Surrogate-model predictions for real and hypothetical materials (not calculations).

[ML-r²SCAN] interface between crystalline Ru3Al and a-Al2O3, interfacial oxygen 4.5 nm⁻² (remark: a learned potential made the glass): ideal work of separation with unrelaxed surfaces = 1.91 J m⁻²
[ML-r²SCAN] interface between AuRu and a-HfSiO4 (remark: a learned potential made the glass): ideal work of separation with unrelaxed surfaces = 0.26 J m⁻²
[ML-r²SCAN] crystalline NbWC2 on amorphous SiO2 (remark: a learned potential made the glass): ideal work of separation with unrelaxed surfaces = 0.72 J m⁻²
[ML-r²SCAN] interface between crystalline Mo3TiC4 and a-ZrO2 (remark: a learned potential made the glass): ideal work of separation with unrelaxed surfaces = 1.43 J m⁻²
[ML-r²SCAN] interface between Be3Ta and a-HfO2 (remark: a learned potential made the glass): ideal work of separation with unrelaxed surfaces = 3.36 J m⁻²
[ML-r²SCAN] interface between crystalline HfLu and a-HfO2, interfacial oxygen 7 nm⁻² (remark: a learned potential made the glass): ideal work of separation with unrelaxed surfaces = 3.66 J m⁻²
[ML-r²SCAN] W3Ga on amorphous ZrO2 (remark: a learned potential made the glass): ideal work of separation with unrelaxed surfaces = 1.61 J m⁻²
[ML-r²SCAN] interface between crystalline NbRu and a-HfO2 (remark: a learned potential made the glass): ideal work of separation with unrelaxed surfaces = 3.18 J m⁻²
[ML-r²SCAN] interface between TcSi and a-SiO2 (remark: a learned potential made the glass): ideal work of separation with unrelaxed surfaces = 0.40 J m⁻²
[ML-r²SCAN] interface between SiMg and a-HfO2 (remark: a learned potential made the glass): ideal work of separation with unrelaxed surfaces = 2.41 J m⁻²
[ML-r²SCAN] interface between largely disordered ScCd and a-ZrO2, interfacial oxygen 7 nm⁻² (remark: a learned potential made the glass): ideal work of separation with unrelaxed surfaces = 4.17 J m⁻²
[ML-r²SCAN] Ba3Ti on amorphous Al2O3 (remark: a learned potential made the glass): ideal work of separation with unrelaxed surfaces = 2.59 J m⁻²
[ML-r²SCAN] interface between MoSi3 and a-HfO2 (remark: a learned potential made the glass): ideal work of separation with unrelaxed surfaces = 1.72 J m⁻²
[ML-r²SCAN] interface between largely disordered HfRu and a-ZrO2 (remark: a learned potential made the glass): ideal work of separation with unrelaxed surfaces = 4.33 J m⁻²
[ML-r²SCAN] interface between Ir3Ta and a-SiO2 (remark: a learned potential made the glass): ideal work of separation with unrelaxed surfaces = 1.03 J m⁻²
[ML-r²SCAN] Ta3Tc on amorphous Al2O3 with 4.5 O/nm² between them (remark: a learned potential made the glass): ideal work of separation with unrelaxed surfaces = 2.47 J m⁻²
[ML-r²SCAN] interface between AuAl and a-ZrO2 (remark: a learned potential made the glass): ideal work of separation with unrelaxed surfaces = 2.06 J m⁻²
[ML-r²SCAN] interface between ZrTa and a-SiO2 (remark: a learned potential made the glass): ideal work of separation with unrelaxed surfaces = 2.93 J m⁻²
[ML-r²SCAN] interface between crystalline HfSc and a-SiO2 (remark: a learned potential made the glass): ideal work of separation with unrelaxed surfaces = 3.83 J m⁻²
[ML-r²SCAN] interface between largely disordered TcZr and a-ZrO2, interfacial oxygen 4.5 nm⁻² (remark: a learned potential made the glass): ideal work of separation with unrelaxed surfaces = 4.06 J m⁻²
[ML-r²SCAN] interface between crystalline Ta3Zr and a-HfO2 (remark: a learned potential made the glass): ideal work of separation with unrelaxed surfaces = 3.39 J m⁻²
[ML-r²SCAN] interface between VPt and a-ZrO2 (remark: a learned potential made the glass): ideal work of separation with unrelaxed surfaces = 3.09 J m⁻²
[ML-r²SCAN] interface between Ba3Ta and a-HfO2 (remark: a learned potential made the glass): ideal work of separation with unrelaxed surfaces = 2.51 J m⁻²
[ML-r²SCAN] interface between largely disordered PtSc and a-HfO2 (remark: a learned potential made the glass): ideal work of separation with unrelaxed surfaces = 3.98 J m⁻²
[ML-r²SCAN] interface between Bi3Pt and a-Al2O3 (remark: a learned potential made the glass): ideal work of separation with unrelaxed surfaces = 0.17 J m⁻²
[ML-r²SCAN] Mg3Sr on amorphous Al2O3 (remark: a learned potential made the glass): ideal work of separation with unrelaxed surfaces = 1.88 J m⁻²
[ML-r²SCAN] Zn3Ni on amorphous ZrO2 (remark: a learned potential made the glass): ideal work of separation with unrelaxed surfaces = 0.94 J m⁻²
[ML-r²SCAN] interface between crystalline Ru3NbN4 and a-HfO2, interfacial oxygen 4.5 nm⁻² (remark: a learned potential made the glass): ideal work of separation with unrelaxed surfaces = 3.59 J m⁻²
[ML-r²SCAN] interface between Be3Zn and a-Al2O3, interfacial oxygen 2 nm⁻² (remark: a learned potential made the glass): ideal work of separation with unrelaxed surfaces = 2.72 J m⁻²
[ML-r²SCAN] interface between YSb and a-SiO2 (remark: a learned potential made the glass): ideal work of separation with unrelaxed surfaces = 0.99 J m⁻²
[ML-r²SCAN] interface between crystalline Nb3VC4 and a-Al2O3 (remark: a learned potential made the glass): ideal work of separation with unrelaxed surfaces = 1.07 J m⁻²
[ML-r²SCAN] crystalline V3Ru on amorphous HfO2 with 2 O/nm² between them (remark: a learned potential made the glass): ideal work of separation with unrelaxed surfaces = 3.35 J m⁻²